Task: estimate the ML-r2SCAN result for silicon boron zirconium oxynitride glass (B/(Si+B+Zr) = 0.16, Zr/(Si+B+Zr) = 0.09, N/(N+O) = 0.5) (remark: a learned potential made the glass).
Answer: static dielectric constant ε0 7.00

Q: What does ML-r2SCAN give for Nb0.39Ti0.31Ba0.18Zr0.12O2.02 glass (remark: a learned potential made the glass)?
A: The static dielectric constant ε0 is 22.4.